Estimated by a model fitted to DFT

Compound	System	Functional	Remark	ε(+1/0) − E_v [eV]
zinc blende gallium monoarsenide	vanadium interstitial defect paired with the arsenic vacancy	estimated HSE06 hybrid DFT	shallow levels aren't counted	0.6